Machine-learning estimates (not first-principles results):

amorphous Ge49Se17Te34 | ML-r2SCAN+rVV10 (remark: a learned potential made the glass) | formation energy relative to the pure elements: 0.01 eV per atom
Ga0.45Ge0.39Sn0.16O1.775 glass | ML-r2SCAN+rVV10 (remark: a learned potential made the glass) | formation energy relative to the pure elements: -1.82 eV per atom
P0.58Bi0.21Hf0.21O2.185 glass | ML-r2SCAN+rVV10 (remark: a learned potential made the glass) | formation energy relative to the pure elements: -2.50 eV per atom
Al0.92Nb0.08O1.58 glass | ML-r2SCAN+rVV10 (remark: a learned potential made the glass) | formation energy relative to the pure elements: -3.19 eV per atom
Ag6Ga7S87 glass | ML-r2SCAN+rVV10 (remark: a learned potential made the glass) | formation energy relative to the pure elements: 0.01 eV per atom
amorphous As10Se41Ti49 | ML-r2SCAN+rVV10 (remark: a learned potential made the glass) | formation energy relative to the pure elements: -0.97 eV per atom
amorphous Si44Ge30Ti26 oxide | ML-r2SCAN+rVV10 (remark: a learned potential made the glass) | formation energy relative to the pure elements: -2.66 eV per atom
Al0.8P0.2OxNy glass (N/(N+O) = 0.28) | ML-r2SCAN+rVV10 (remark: a learned potential made the glass) | formation energy relative to the pure elements: -2.51 eV per atom
Hf0.52Si0.35Sr0.13O1.87 glass | ML-r2SCAN+rVV10 (remark: a learned potential made the glass) | formation energy relative to the pure elements: -3.42 eV per atom
Hf67P22Si11 glass | ML-r2SCAN (remark: a learned potential made the glass) | formation energy relative to the pure elements: -0.70 eV per atom
Si0.71Al0.16Zr0.13O1.92 glass | ML-r2SCAN+rVV10 (remark: a learned potential made the glass) | formation energy relative to the pure elements: -3.06 eV per atom
Ga0.65Sn0.26Hf0.09O1.675 glass | ML-r2SCAN+rVV10 (remark: a learned potential made the glass) | formation energy relative to the pure elements: -2.09 eV per atom
Sr0.53Al0.47OxNy glass (N/(N+O) = 0.55) | ML-r2SCAN+rVV10 (remark: a learned potential made the glass) | formation energy relative to the pure elements: -2.06 eV per atom
amorphous B61Si39 at 2.437 g/cm³ | ML-r2SCAN+rVV10 (remark: a learned potential made the glass) | formation energy relative to the pure elements: 0.29 eV per atom
amorphous Sn45Zn31Si24 oxide | ML-r2SCAN+rVV10 (remark: a learned potential made the glass) | formation energy relative to the pure elements: -2.01 eV per atom
Sb49Se23Te28 glass | ML-r2SCAN+rVV10 (remark: a learned potential made the glass) | formation energy relative to the pure elements: -0.03 eV per atom
amorphous Sb25Ga6In69 | ML-r2SCAN+rVV10 (remark: a learned potential made the glass) | formation energy relative to the pure elements: 0.03 eV per atom
amorphous Ti65Nb15W13Si7 oxide | ML-r2SCAN+rVV10 (remark: a learned potential made the glass) | formation energy relative to the pure elements: -3.02 eV per atom
Ge15S37Te48 glass | ML-r2SCAN+rVV10 (remark: a learned potential made the glass) | formation energy relative to the pure elements: -0.05 eV per atom
Hf0.86Si0.08Ti0.06O2 glass | ML-r2SCAN+rVV10 (remark: a learned potential made the glass) | formation energy relative to the pure elements: -3.64 eV per atom
amorphous Ge13La26Se61 | ML-r2SCAN+rVV10 (remark: a learned potential made the glass) | formation energy relative to the pure elements: -1.28 eV per atom
S5Sb26Se69 glass | ML-r2SCAN+rVV10 (remark: a learned potential made the glass) | formation energy relative to the pure elements: -0.07 eV per atom
B7Co72Fe21 glass | ML-r2SCAN (remark: a learned potential made the glass) | formation energy relative to the pure elements: 0.07 eV per atom
amorphous Zn30As34Se36 | ML-r2SCAN+rVV10 (remark: a learned potential made the glass) | formation energy relative to the pure elements: -0.34 eV per atom
Si0.94Nb0.06O2.03 glass | ML-r2SCAN+rVV10 (remark: a learned potential made the glass) | formation energy relative to the pure elements: -2.97 eV per atom
As11Ga22Si19Te48 glass | ML-r2SCAN+rVV10 (remark: a learned potential made the glass) | formation energy relative to the pure elements: -0.12 eV per atom
Ag65Sb5Se16Te14 glass | ML-r2SCAN+rVV10 (remark: a learned potential made the glass) | formation energy relative to the pure elements: 0.00 eV per atom
Bi0.64Mg0.27Pb0.09O1.32 glass | ML-r2SCAN+rVV10 (remark: a learned potential made the glass) | formation energy relative to the pure elements: -1.62 eV per atom
B0.5P0.33Zr0.17O1.915 glass | ML-r2SCAN+rVV10 (remark: a learned potential made the glass) | formation energy relative to the pure elements: -2.68 eV per atom
Mg0.51Sn0.21W0.16In0.12O1.59 glass | ML-r2SCAN+rVV10 (remark: a learned potential made the glass) | formation energy relative to the pure elements: -2.37 eV per atom
amorphous Si97Sr3 oxynitride with 45% N | ML-r2SCAN+rVV10 (remark: a learned potential made the glass) | formation energy relative to the pure elements: -2.01 eV per atom
amorphous La59Bi41 oxide | ML-r2SCAN+rVV10 (remark: a learned potential made the glass) | formation energy relative to the pure elements: -2.70 eV per atom